Au(NO₃)(OH)F (space group C2/m, No. 12) by ML-HSE06+D3 → estimated energy band gap 3.5 eV
amorphous Ge44Sn12Se13Te31 by ML-r2SCAN+rVV10 (remark: a learned potential made the glass) → Young's modulus (Y) 34 GPa
amorphous W28B58Nb14 by ML-DFT (r2SCAN) (remark: a learned potential made the glass; the modulus is about 15% above a fully relaxed glass's) → Young's modulus (Y) 287 GPa
Ba₄Ga₄Al (space group P4₂/n, No. 86), neutral missing Ba atom, Ba-rich by ML-DFT (r2SCAN) → formation enthalpy 1.6 eV
YF₃(010) (β-YF3 structure) with a Fe(110) overlayer by ML-r2SCAN+rVV10 with HSE06 band edges → φBn 3.6 eV
Pnnm FeSe2(101) on R-3c Al2O3(0001), fit 2 by ML-r2SCAN+rVV10 with HSE06 band edges → barrier height for holes going from FeSe₂ to Al₂O₃ 1.6 eV
CaTiO₃(010) [Pnma] covered by RuAl(100) [Pm3̄m], fit 4 by ML-r2SCAN+rVV10 with HSE06 band edges (remark: this method failed a lab check) → φBn 0.9 eV
phosphorus pentoxide (P₂O₅) (space group Pbam, No. 55) by ML-DFT (r2SCAN) → ε(0) 6.1
K5BiSe4 (space group C2/m) by ML-r2SCAN+rVV10 → valence-band hole effective mass 4 m0
Cu(111) on YF3(001) (β-YF3 structure) by ML-r2SCAN+rVV10 with HSE06 band edges → φBn 4.5 eV
In0.375Ga0.625As0.0625Sb0.9375/In0.3125Ga0.6875Sb on GaSb(001) by ML-HSE06 + spin-orbit coupling (remark: this method failed a lab check) → barrier height for electrons going from In₀.₃₇₅Ga₀.₆₂₅As₀.₀₆₂₅Sb₀.₉₃₇₅ to In₀.₃₁₂₅Ga₀.₆₈₇₅Sb 0.1 eV
interface of GaN with In₀.₁₈₇₅Al₀.₈₁₂₅N grown on AlN(101̄0) by ML-HSE06 + spin-orbit coupling (remark: this method failed a lab check) → barrier height for holes going from GaN to In₀.₁₈₇₅Al₀.₈₁₂₅N 0.3 eV
MnBi₂Se₄ (space group C2/m, No. 12) by ML-r2SCAN+rVV10 → heat of formation -0.6 eV/atom
interface of GaAs₀.₄₃₇₅P₀.₅₆₂₅ with CdS grown on InP(001) by ML-HSE06 + spin-orbit coupling (remark: this method failed a lab check) → barrier height for electrons going from GaAs₀.₄₃₇₅P₀.₅₆₂₅ to CdS -0.4 eV
melt-quenched amorphous As₃Sb₃₀Se₄₆Te₂₁ by ML-r2SCAN with HSE06's shift (remark: a learned potential made the glass; this method failed a lab check) → estimated Eg (Tauc) 1.0 eV
Zn₂TaN₃ (space group Cmc2₁, No. 36), Li in an interstitial position by an ML model of the study of a defect (r2SCAN, against HSE06's band edges, with one trapped carrier's self-interaction removed) (remark: further charges may be stable) → defect formation energy E_f (EF at midgap, most favorable chemical potentials) 0.8 eV
interface of InAs₀.₁₈₇₅P₀.₈₁₂₅ with Al₀.₃₇₅Ga₀.₆₂₅As grown on GaAs(001) by ML-HSE06 + spin-orbit coupling (remark: this method failed a lab check) → barrier height for holes going from InAs₀.₁₈₇₅P₀.₈₁₂₅ to Al₀.₃₇₅Ga₀.₆₂₅As 0.1 eV
La3BIr2Se10 (space group R-3) by ML-r2SCAN+rVV10 → average electron effective mass 1.2 m0
amorphous Ge34Sb26As40 by ML-r2SCAN+rVV10 (remark: a learned potential made the glass) → dens. 5.4 g/cm³
zinc blende magnesium telluride, N on the Te site by ML-hybrid DFT (HSE06) (remark: further charges may be stable) → E(0/-1) - E_VBM 0.5 eV
NaYCr₂O₈ (space group I4̄m2, No. 119), Cr–Na exchange defect, charge: 0 by ML-DFT (r2SCAN) → energy cost of swapping two nearby atoms 4.7 eV
BaCuFeO₃ (space group Pna2₁, No. 33) by ML-r2SCAN+U and HSE06 → high-frequency dielectric constant 4.3
crystalline Zr3Mo on amorphous Al2O3 with 4.5 O/nm² between them by ML-DFT (r2SCAN) (remark: a learned potential made the glass; this method failed a lab check) → effective work function 3.5 eV
ordered Mg₀.₅Zn₀.₅Te (space group R3m, No. 160), In on the Mg site by ML-r2SCAN+rVV10 with HSE06 band edges (remark: further charges may be stable) → E(+1/0) - E_VBM 2.1 eV